* Sr₂LaMn₃Si₆Ru₃ in C2: ML-r²SCAN Poisson ratio (ν) 0.22
* BiIn₂Te in R3̄m: ML-r2SCAN+rVV10 Poisson ratio (ν) 0.30
* TaSc₆Ge₃SN₁₂ in P3m1: ML-r²SCAN Poisson ratio (ν) 0.28
* Ni₇Mn₂Y₃ in R3̄m: ML-r²SCAN Poisson ratio (ν) 0.30